formula  method  interface energy E_int [J/m²]
HfSn on a c-BN(110) substrate  ML-DFT-r2SCAN  2.45
Ag3Sn on an AlN(0001) substrate  ML-DFT-r2SCAN  1.87
ErAu on an InGaP2(110) substrate  ML-DFT-r2SCAN  -0.45
PdGa on a 4H-SiC(0001) substrate  ML-DFT-r2SCAN  1.76
LaSe on a ZnO(000-1) substrate  ML-DFT-r2SCAN  -1.98
Zr2Cu on an InAlAs2(110) substrate  ML-DFT-r2SCAN  -0.56
CaBi2 on a Si(001) substrate  ML-DFT-r2SCAN  0.41
Ta5Si3 on a BeTe(001) substrate  ML-DFT-r2SCAN  1.66
LaPb3 on an InAlP2(001) substrate  ML-DFT-r2SCAN  -0.11
TiAl2 on an AlGaAs2(001) substrate  ML-DFT-r2SCAN  0.89
Ag3Sn on ZnS(110)  ML-DFT-r2SCAN  0.75
Ti3Pt5 on AlN(0001)  ML-DFT-r2SCAN  2.19